| Crystal | Space group | System | Method | Remark | Result |
|---|---|---|---|---|---|
| BaCa₂As₂ | P-3m1 | Ba monovacancy (VBa), in the growth regime where the defect forms most readily | ML-r2SCAN+rVV10 with HSE06 band edges | further charges may be stable | formation energy with Fermi level in mid gap 2.04 eV |
| Zr₄FeAg₂Ir₃Pd₂(111) slab | Pmmm | - | ML-DFT-r2SCAN | - | work function 3.98 eV |
| amorphous Zn13Ge20Sb49Te18 | - | - | ML-r2SCAN with HSE06's shift | a learned potential made the glass; this method failed a lab check | predicted Tauc gap 0.27 eV |
| F-43m ZnSe(110) on I4/mmm SrO2(001) | - | - | ML-r2SCAN+rVV10 with HSE06 band edges | - | valence offset (film less substrate) 0.28 eV |
| R-3c AlF₃ (01-12) on top of P4₂/mnm ZnSb₂O₆ (101) | - | - | ML-r2SCAN+rVV10 with HSE06 band edges | - | valence offset (film less substrate) -2.68 eV |
| Sc₃YO₆ | R-3 | temperature: 300 | ML-DFT-r2SCAN | - | mean lattice thermal conductivity with one isotope of each element at 300 K by the Boltzmann equation in r2SCAN 9.1 W/(m K) |
| a-Hf₀.₈P₀.₂O₂.₁/GaN interface | - | - | ML-r2SCAN with hybrid band edges | a learned potential made the glass; this method failed a lab check | electron barrier 2.48 eV |
| CsAgO | I4/mmm | - | ML-DFT-r2SCAN | without LO-TO splitting | top optical phonon 506 cm-1 |
| CaMgAuAl | Amm2 | - | ML-DFT-r2SCAN | - | shear modulus 29.4 GPa |
| Si₀.₆₉Al₀.₁₆Nb₀.₁₅O₀.₈N₀.₈ glass | - | - | ML-r2SCAN+rVV10 | a learned potential made the glass | formation energy -1.96 eV/atom |
| P-6m2 MoP (10-10)/Pnma Tl₂BeF₄ (001) Schottky contact | - | - | ML-r2SCAN+rVV10 with HSE06 band edges | this method failed a lab check | electron barrier 2.97 eV |
| ScPd₈(100) slab | I4/mmm | - | ML-DFT-r2SCAN | - | surface energy 1.75 J/m2 |
| TmMg₂NiPt₅ | C2 | - | ML-DFT-r2SCAN | - | shear modulus 64 GPa |
| ZrAl₂Sn | I4/mmm | - | ML-DFT-r2SCAN | - | shear modulus 64 GPa |
| interface of Al₀.₀₆₂₅Ga₀.₉₃₇₅As₀.₅₆₂₅Sb₀.₄₃₇₅ with InGaAs (In fraction 0.3125), coherently strained to (110)-oriented GaAs | - | - | ML-HSE06 + SOC | this method failed a lab check | electron barrier from the first layer into the second -0.31 eV |
| ZrO₂-WO₃ glass (molar ratio 69:31) | - | - | ML-r2SCAN+rVV10 | a learned potential made the glass | formation energy -3.12 eV/atom |